Formula, Symmetry, Functional, Surface energy γ [J/m2]
Y₂NaZn₃(102) surface, Amm2, ML-r2SCAN, 0.90
Y₄MnN₅(100) surface, P4/nmm, ML-r2SCAN, 1.36